Estimates, from a fitted model

For each compound: ML-estimated band gap [eV]; ML-estimated shear modulus [GPa]; ML-estimated thermal conductivity k [W/m·K]; ML-estimated melting point [K]
KCdP | 1.05 21.9 3.5 1100
ZnSe0.98O0.02 | 2.57 28.5 9 1700
AgCdAs | 0.16 24.7 1.2 980
Si4Ag6Se11 | 2.08 13.7 0.31 950
Ge0.95Si0.05Sb4Te4 | 0.44 18.8 0.67 760
Eu2S3 | 1.69 33.7 1.9 1800
Co2TeMoO7 | 2.85 30.4 1.6 1200
RuGe2 | 0.36 92 6.1 1500
Ba3Al2S4 | 2.10 24.6 1.1 1600
Ca2As2O7 | 5.12 44.1 3.9 1500
AgMg2AlS4 | 3.52 20.5 1.4 1400
HoH3Pt2O5 | 2.33 43.8 3.0 1200
RuS0.8O1.2 | 1.45 122 13 1600
LiCl0.99I0.01 | 8.94 20.7 3.1 860
InSe0.8S0.2Br | 2.40 10.3 1.1 900
Sr3MoS0.9O5.1 | 2.09 38.0 1.8 1700